1. P41212 Ti5Si4(001) on Pnnm CaBr2(100): ML-r2SCAN+rVV10 with HSE06 band edges (remark: this method failed a lab check) n-type Schottky barrier height 2.10 eV
2. Ba2ZrS4(001) (I4/mmm) covered by Sc2C(10-10) (P-3m1): ML-r2SCAN+rVV10 with HSE06 band edges (remark: this method failed a lab check) n-type Schottky barrier height -0.96 eV
3. Bi2Te3(0001) (R-3m) covered by Nb2B3(010) (Cmcm): ML-r2SCAN+rVV10 with HSE06 band edges (remark: this method failed a lab check) n-type Schottky barrier height -0.66 eV
4. B(10-11) (R-3m) covered by Re(10-11) (P6_3/mmc): ML-r2SCAN+rVV10 with HSE06 band edges (remark: this method failed a lab check) n-type Schottky barrier height 1.35 eV
5. SrS(100) (Fm-3m) covered by PtSi(101) (Pnma): ML-r2SCAN+rVV10 with HSE06 band edges (remark: this method failed a lab check) n-type Schottky barrier height 1.35 eV
6. AlF3(01-12) (R-3c) covered by YMg(110) (Pm-3m), coincidence cell 4: ML-r2SCAN+rVV10 with HSE06 band edges (remark: this method failed a lab check) n-type Schottky barrier height 2.59 eV
7. Ba2OTe(001) (P4/nmm) covered by Fe3Al2Si4(001) (Cmcm): ML-r2SCAN+rVV10 with HSE06 band edges (remark: this method failed a lab check) n-type Schottky barrier height 0.31 eV
8. TaON(100) (P2_1/c) covered by TaP(001) (I4_1md): ML-r2SCAN+rVV10 with HSE06 band edges (remark: this method failed a lab check) n-type Schottky barrier height 0.48 eV
9. I4/mmm NbPd3(001) on R-3m NaYS2(10-14): ML-r2SCAN+rVV10 with HSE06 band edges (remark: this method failed a lab check) n-type Schottky barrier height 0.54 eV
10. Sr2B2O5(001) (P2_1/c) covered by TbHg(100) (Pm-3m): ML-r2SCAN+rVV10 with HSE06 band edges (remark: this method failed a lab check; 4f levels left out) n-type Schottky barrier height 0.75 eV
11. Sr2NI(0001) (R-3m) covered by Sb(0001) (R-3m): ML-r2SCAN+rVV10 with HSE06 band edges (remark: this method failed a lab check) n-type Schottky barrier height 0.97 eV
12. Li3TaO4(001) (C2/c) covered by Au(100) (Fm-3m): ML-r2SCAN+rVV10 with HSE06 band edges (remark: this method failed a lab check) n-type Schottky barrier height 2.75 eV